Al<sub>3</sub>Ge<sub>2</sub>Lu<sub>3</sub>Ni (space group #189) | ML-r²SCAN | spectral width of the hyperbolic regime: 0.00 eV
bismuth orthoniobate (BiNbO<sub>4</sub>) (space group #88), Nb<sub>i</sub>, in the growth that favours it most | ML-r²SCAN with HSE06 band edges (remark: further charges may be stable) | formation energy (charge -1, Fermi level at VBM): 8.4 eV
Al<sub>2</sub>GaPtSr (space group #107) | ML-r²SCAN | mean imaginary part of the interband dielectric function from 800 to 2500 nm: 27
InNi<sub>2</sub>V (space group #225) | ML-r²SCAN | E(lowest non-FM order) − E(FM): -6 meV per magnetic atom